ML estimates for materials that may not exist (not calculations)

Within ML-r²SCAN, a neutral Co vacancy in KCoRhSe3 [P21/m] (Co-rich) is found to have a formation energy E_f of 1.04 eV.
Within ML-HSE06 with spin–orbit coupling, the Sn0.125Si0.875/Ge0.90625Si0.09375 heterojunction (substrate: Si0.25Ge0.75(001)) (remark: this method failed a lab check) is found to have a conduction band offset E_c(Si0.09375Ge0.90625) − E_c(Si0.875Sn0.125) of 0.46 eV.